Machine-learning estimates, not calculations

Crystal  Space group  Case  Method  Binding energy (positive if they attract) (between neutral defects) [eV]
2H-Se₂W  P6₃/mmc, no. 194  pair made of N at the Se position and Cu at the W position  ML-estimated HSE06  0.25